Approximate values from a learned model

We ran ML-r2SCAN+rVV10 on SbBSe<sub>3</sub> (Pnma) and found that its lattice vibrational free energy at 1000 K is -397 meV atom⁻¹. We ran ML-r2SCAN meta-GGA on Ni(OH)Cl (Pnma) and found that its lattice vibrational free energy at 1000 K is -158 meV atom⁻¹. When indium digermanate (C2/m) is calculated with ML-r2SCAN meta-GGA, the lattice vibrational free energy at 1000 K is -215 meV atom⁻¹. We ran ML-r2SCAN+U on alpha-MnTe<sub>2</sub>O<sub>5</sub> and found that its lattice vibrational free energy at 1000 K is -268 meV atom⁻¹. We ran ML-r2SCAN+U on InCr2VO6 (R3) and found that its lattice vibrational free energy at 1000 K is -177 meV atom⁻¹. When K<sub>2</sub>ZnN<sub>2</sub>O<sub>7</sub> (P4<sub>2</sub>/mnm) is calculated with ML-r2SCAN meta-GGA, the lattice vibrational free energy at 1000 K is -230 meV atom⁻¹. We ran ML-r2SCAN+U on CsK<sub>4</sub>RbMn<sub>4</sub>F<sub>14</sub> (P2<sub>1</sub>) and found that its lattice vibrational free energy at 1000 K is -374 meV atom⁻¹. When Ba3RuP3 (P4/nmm) is calculated with ML-r2SCAN meta-GGA, the lattice vibrational free energy at 1000 K is -443 meV atom⁻¹. When LiZrGe (I4/mmm) is calculated with ML-r2SCAN meta-GGA, the lattice vibrational free energy at 1000 K is -325 meV atom⁻¹. We ran ML-r2SCAN+rVV10 on Tl(NO<sub>3</sub>)<sub>3</sub> (R-3) and found that its lattice vibrational free energy at 1000 K is -185 meV atom⁻¹. We ran ML-r2SCAN meta-GGA on LuSc7Se4O24 (P-4n2) and found that its lattice vibrational free energy at 1000 K is -176 meV atom⁻¹. We ran ML-r2SCAN+U on CsSn<sub>2</sub>Tc<sub>2</sub>F<sub>11</sub> (P2/m) and found that its lattice vibrational free energy at 1000 K is -344 meV atom⁻¹. We ran ML-r2SCAN meta-GGA on RbLi₆B₂O₆H (Pnma) and found that its lattice vibrational free energy at 1000 K is -138 meV atom⁻¹. When high-temperature monoclinic chromic iodide is calculated with ML-r2SCAN+U+rVV10, the lattice vibrational free energy at 1000 K is -504 meV atom⁻¹. We ran ML-r2SCAN+rVV10 on Y<sub>2</sub>Zr<sub>2</sub>SnPd<sub>2</sub>O<sub>12</sub> (Cc) and found that its lattice vibrational free energy at 1000 K is -219 meV atom⁻¹. We ran ML-r2SCAN+U on BaCo2(VO4)2 (P21/c) and found that its lattice vibrational free energy at 1000 K is -230 meV atom⁻¹.